Machine-learning estimates, not calculations

At the estimated r2SCAN+rVV10 level, a film of orthorhombic BaPd(010) on β-Mo<sub>2</sub>N(001) shows a work of interfacial separation of 1.23 J/m2.
According to estimated r2SCAN+rVV10, a film of tetragonal MoO<sub>2</sub>(101) on cubic ScAl<sub>3</sub>(111) has a work of interfacial separation of 2.75 J/m2.